Surrogate-model predictions for known or invented materials (not first-principles results):

Task: estimate the ML-DFT (r2SCAN) result for intermetallic Lu2ZnIn2 (space group #12).
Answer: B0 70 GPa

Q: What does ML-DFT (r2SCAN) give for MgNi6Ga6 (space group Immm)?
A: The B0 is 148 GPa.

Q: What does ML-DFT (r2SCAN) give for intermetallic CaRuSn2 (space group #63)?
A: The B0 is 78 GPa.

Q: What does ML-DFT (r2SCAN) give for the cadmium phosphide Cd7P (space group #139)?
A: The B0 is 54 GPa.